Estimated by a model fitted to DFT

{"formula": "hexagonal PtSb(10-11)/face-centered cubic Pb(111) interface", "xc": "estimated r2SCAN+rVV10", "ideal work of separation [J/m2]": 1.7}
{"formula": "Mg(0001) on Si3N4(10−10) (β-silicon nitride structure)", "xc": "estimated r2SCAN+rVV10", "remark": "this method failed its lab check", "ideal work of separation [J/m2]": 1.1}
{"formula": "cubic TiIr3(111)/hexagonal NbN(10-10) interface", "xc": "estimated r2SCAN+rVV10", "ideal work of separation [J/m2]": 3.1}
{"formula": "rhombohedral LiPb(01-12)/orthorhombic Sr3GeO(001) interface", "xc": "estimated r2SCAN+rVV10", "remark": "this method failed a lab check: work of separation", "ideal work of separation [J/m2]": 0.8}
{"formula": "hexagonal LaCu2(0001)/hexagonal close-packed Lu(0001) interface", "xc": "estimated r2SCAN+rVV10", "ideal work of separation [J/m2]": 3.2}
{"formula": "face-centered cubic Pt(111)/orthorhombic K2Se3(110) interface", "xc": "estimated r2SCAN+rVV10", "remark": "this method failed a lab check: work of separation", "ideal work of separation [J/m2]": 1.6}
{"formula": "Im-3m Ta(110) on Pnma SrRuO3(010)", "xc": "estimated r2SCAN+rVV10", "ideal work of separation [J/m2]": 5.6}
{"formula": "cubic ZrMo2(100)/orthorhombic Cu2GeTe3(101) interface", "xc": "estimated r2SCAN+rVV10", "ideal work of separation [J/m2]": 3.3}
{"formula": "orthorhombic SrHfO3(101)/orthorhombic SiS2(010) interface", "xc": "estimated r2SCAN+rVV10", "ideal work of separation [J/m2]": 0.4}
{"formula": "Ce(001) on B-ended ScB2(11−21) (aluminium diboride structure)", "xc": "estimated r2SCAN+rVV10", "remark": "this method has passed no lab check, and failed one on pairs that react", "ideal work of separation [J/m2]": 3.7}
{"formula": "hexagonal NbSe2(0001)/FeB-type ZrGe(001) interface", "xc": "estimated r2SCAN+rVV10", "ideal work of separation [J/m2]": 1.2}
{"formula": "hexagonal Zr(0001)/hexagonal ZnO(11-20) interface", "xc": "estimated r2SCAN+rVV10", "remark": "this method failed a lab check: work of separation", "ideal work of separation [J/m2]": 3.3}
{"formula": "P42/mnm RuO2(110) on R-3m RbHoSe2(10-14)", "xc": "estimated r2SCAN+rVV10", "remark": "this method failed a lab check: work of separation", "ideal work of separation [J/m2]": 1}
{"formula": "Fd-3m Ti2C(100) on R-3m CuRhO2(01-12)", "xc": "estimated r2SCAN+rVV10", "remark": "this method failed a lab check: work of separation", "ideal work of separation [J/m2]": 4.1}
{"formula": "trigonal CaZn2As2(10-11)/cubic NaBr(100) interface", "xc": "estimated r2SCAN+rVV10", "ideal work of separation [J/m2]": 0.4}
{"formula": "tetragonal Hf3Ge2(110)/hexagonal NbSe2(0001) interface", "xc": "estimated r2SCAN+rVV10", "ideal work of separation [J/m2]": 1.8}